amorphous Sc91Zr9 oxynitride with 14% N | ML-r2SCAN with HSE06's shift (remark: a learned potential made the glass; this method failed a lab check) | predicted E$_g$ (Tauc): 4.0 eV
monoclinic Ga$_6$In$_3$YSrO$_{16}$(010) surface [P2$_1$, no. 4] | ML-r²SCAN | specific surface energy: 1.3 J/m2
CrO3 [Pnma] | ML-r2SCAN+D4 | total (electronic + ionic) dielectric constant: 9
orthorhombic SnMnO$_4$ [Cmmm, no. 65] | ML-r2SCAN, quasi-harmonic to first order | α$_V$/3 at room temperature (r2SCAN): 5 ppm/°C
ScNi$_2$Ga/InAlP$_2$ (001) Schottky contact | ML-r²SCAN | interface energy E$_{int}$: -0.3 J/m2
Cr3As3Se4S8 [P-6m2], S migration by the vacancy mechanism, charge: -2, path: the easiest | ML-HSE06 on a learned potential's paths | diffusion energy barrier: 1.1 eV
rhombohedral Zn$_2$Al$_3$ScO$_8$ [R3m, no. 160] | ML-r²SCAN | predicted band-gap energy: 4.2 eV
single-layer MoS$_2$ channel with an a-Y$_{0.6}$Ta$_{0.4}$O$_{1.9}$ dielectric | ML-r2SCAN with hybrid band edges (remark: a learned potential made the glass; this method failed a lab check) | electron barrier height: 2.6 eV
cubic Nb$_2$O$_5$ [Fm$\bar{3}$m, no. 225] | ML-HSE06 | formation enthalpy: -2.7 eV per atom
tetragonal ZnRb$_2$SiTe$_4$ [I$\bar{4}$2m, no. 121] | ML-r2SCAN+rVV10 | shear modulus μ: 13 GPa
amorphous Si–Al–O–N (26.6 at.% Si, 11.9 at.% Al, 42.4 at.% O and 19.1 at.% N) | ML-r²SCAN (remark: a learned potential made the glass) | static relative permittivity: 6.6
crystalline Hf$_3$NbN$_4$ deposited on a-Al$_2$O$_3$, with 7 interfacial O atoms per nm² | ML-r²SCAN (remark: a learned potential made the glass) | work of separation W$_{sep}$ without relaxation: 4.4 J/m2